At the ML-DFT-r2SCAN level, monoclinic MgFe₂O₄ in P2/c (remark: without LO-TO splitting) shows a highest-frequency Γ mode without LO–TO splitting of 673 cm⁻¹.
According to ML-r²SCAN+rVV10, orthorhombic Bi₂OS₂ in Cmc2₁ (remark: without LO-TO splitting) has a highest-frequency Γ mode without LO–TO splitting of 461 cm⁻¹.
According to ML-DFT-r2SCAN, trigonal ZrWSi in P3₂12 (remark: without LO-TO splitting) has a highest-frequency Γ mode without LO–TO splitting of 411 cm⁻¹.
According to ML-r²SCAN+U, low-temperature clinopyroxene LiVSi₂O₆ (remark: without LO-TO splitting) has a highest-frequency Γ mode without LO–TO splitting of 1101 cm⁻¹.
At the ML-DFT-r2SCAN level, rhombohedral NdYO₂Se in R3 (remark: without LO-TO splitting) shows a highest-frequency Γ mode without LO–TO splitting of 489 cm⁻¹.
According to ML-r²SCANh, Ca3ScAlSb4 in P-421c (remark: without LO-TO splitting) has a highest-frequency Γ mode without LO–TO splitting of 309 cm⁻¹.
At the ML-r²SCAN+rVV10 level, monoclinic Sr₃Mo₂Se₂SO₁₂ in Cm (remark: without LO-TO splitting) shows a highest-frequency Γ mode without LO–TO splitting of 997 cm⁻¹.
At the ML-DFT-r2SCAN level, monoclinic InSb₃O₆ in C2/c (remark: without LO-TO splitting) shows a highest-frequency Γ mode without LO–TO splitting of 736 cm⁻¹.
At the ML-DFT-r2SCAN level, monoclinic Sr₂Np₂O₇ in P2₁/m (remark: without LO-TO splitting) shows a highest-frequency Γ mode without LO–TO splitting of 709 cm⁻¹.
According to ML-r²SCAN+U, monoclinic RaFe₂Pb₃O₆ in P2₁ (remark: without LO-TO splitting) has a highest-frequency Γ mode without LO–TO splitting of 654 cm⁻¹.
At the ML-DFT-r2SCAN level, trigonal Er₂Si₃WO₁₂ in P3̄ (remark: without LO-TO splitting) shows a highest-frequency Γ mode without LO–TO splitting of 1102 cm⁻¹.
At the ML-r²SCAN+rVV10 level, rhombohedral Li₄Sn₃Se₈ in R3̄m (remark: without LO-TO splitting) shows a highest-frequency Γ mode without LO–TO splitting of 318 cm⁻¹.
According to ML-DFT-r2SCAN, triclinic H₉C₁₀N₂O₃ in P1̄ (remark: without LO-TO splitting) has a highest-frequency Γ mode without LO–TO splitting of 3380 cm⁻¹.
At the ML-r²SCAN+rVV10 level, triclinic Rb₆Ba₄Ni₃Sn₂Bi₆As₈ in P1̄ (remark: without LO-TO splitting) shows a highest-frequency Γ mode without LO–TO splitting of 266 cm⁻¹.
According to ML-r²SCAN+U, orthorhombic RbPO(AsO₄) in Pnma (remark: without LO-TO splitting) has a highest-frequency Γ mode without LO–TO splitting of 1221 cm⁻¹.
According to ML-DFT-HSE06, tetragonal RbBrO₄ in I4₁/a (remark: without LO-TO splitting) has a highest-frequency Γ mode without LO–TO splitting of 941 cm⁻¹.